* Ia-3 La2O3(110) on P63/mmc MoS2(0001): ML-r²SCAN+rVV10 with HSE06 band edges VBM of La$_2$O$_3$ relative to MoS$_2$ -0.1 eV
* F-43m GaN(100) deposited on P-4m2 CdZnTe$_2$(100) [zincblende (110)]: ML-r²SCAN+rVV10 with HSE06 band edges VBM of GaN relative to CdZnTe$_2$ -1.7 eV
* Fm-3m LiF(100) deposited on P3$_2$21 SiO$_2$(10-11), lattice match 2: ML-r²SCAN+rVV10 with HSE06 band edges VBM of LiF relative to SiO$_2$ -1.1 eV
* Pnnm PtO$_2$(100) deposited on Fd-3m Ge(110): ML-r²SCAN+rVV10 with HSE06 band edges VBM of PtO$_2$ relative to Ge -1.1 eV
* R-3m RbLaO$_2$(10-11) deposited on Pnma BaSi$_2$O$_5$(100): ML-r²SCAN+rVV10 with HSE06 band edges VBM of RbLaO$_2$ relative to BaSi$_2$O$_5$ 1.7 eV
* I4$_1$/amd ThCl$_4$(001) deposited on P-4m2 Si$_3$Ge(112) [diamond structure (110)]: ML-r²SCAN+rVV10 with HSE06 band edges VBM of ThCl$_4$ relative to Si$_3$Ge -3.3 eV
* I-42d SiO2(100) on P-4m2 Ga2AsP(001) [zincblende (100)]: ML-r²SCAN+rVV10 with HSE06 band edges VBM of SiO$_2$ relative to Ga$_2$AsP -4.0 eV
* F-43m ZnSe(110) deposited on R-3m GeSb$_2$Te$_4$(0001): ML-r²SCAN+rVV10 with HSE06 band edges VBM of ZnSe relative to GeSb$_2$Te$_4$ -1.3 eV
* R-3 ZnGeO$_3$(0001) deposited on Fm-3m GeTe(110), lattice match 2: ML-r²SCAN+rVV10 with HSE06 band edges VBM of ZnGeO$_3$ relative to GeTe -3.1 eV
* R-3m RbTbSe2(0001) on Fm-3m CeO2(111): ML-r²SCAN+rVV10 with HSE06 band edges (remark: 4f levels left out) VBM of RbTbSe$_2$ relative to CeO$_2$ 2.6 eV
* P-43m Cu$_3$NbSe$_4$(110) deposited on F-43m ZnS(110): ML-r²SCAN+rVV10 with HSE06 band edges VBM of Cu$_3$NbSe$_4$ relative to ZnS 1.2 eV
* P41212 SiO2(100) on R-3m SnSb2Te4(0001): ML-r²SCAN+rVV10 with HSE06 band edges VBM of SiO$_2$ relative to SnSb$_2$Te$_4$ -3.8 eV
* Pnma Ca$_2$GeO$_4$(101) deposited on P-4m2 HgCdTe$_2$(100) [zincblende (110)], lattice match 3: ML-r²SCAN+rVV10 with HSE06 band edges VBM of Ca$_2$GeO$_4$ relative to HgCdTe$_2$ -2.3 eV
* Pnma Ba$_3$GeO(010) deposited on R-3m CsICl$_2$(12-32): ML-r²SCAN+rVV10 with HSE06 band edges VBM of Ba$_3$GeO relative to CsICl$_2$ 2.4 eV
* Fm-3m SrSe(100) deposited on R3m GeTe(11-20): ML-r²SCAN+rVV10 with HSE06 band edges VBM of SrSe relative to GeTe -1.1 eV
* Pnma GeSe(100) deposited on P2$_1$/c As$_2$S$_3$(010): ML-r²SCAN+rVV10 with HSE06 band edges VBM of GeSe relative to As$_2$S$_3$ 1.4 eV